Rough figures, taken from calculations and perturbed at random.

Based on approximate r²SCAN, the migration energy (E$_m$) parallel to [0 0 1] for vacancy-mediated Ta diffusion on the Zr sublattice in monoclinic zirconia (triply negative) is estimated at about 3.05 eV.
In the case of vacancy-mediated Ti diffusion on the Zn sublattice in zinc telluride (net charge 0), the ΔE$_m$ for 3D migration from approximate r²SCAN is 1.1 eV.
In the case of N incorporated on the O sublattice next to La incorporated on the Hf sublattice in zircon-type hafnium silicate, the complex binding energy (neutral defects, energy cost of separating the pair) from approximate HSE06 is about 1.4 eV.
Approximate r²SCAN | the N-on-As or N-on-P substitutional defect at the interface of In$_{0.5}$Ga$_{0.5}$P on (001) GaAs (1.56 x 10^14 cm^-2) | segregation energy from bulk GaAs | -0.3 eV
We consider the Ca$_2$N–phosphorene monolayer interface (remark: the sheet didn't stay whole; this method failed a lab check: a barrier's change between two contacts, against spectra), for which the approximate r²SCAN+rVV10 with HSE06 band edges Schottky barrier to the valence band is about 0.99 eV.
Turning to the 2D heterostructure InOBr/phosphorene, the approximate r²SCAN+rVV10 with HSE06 band edges barrier height for electrons going from phosphorene to InOBr amounts to -0.3 eV.
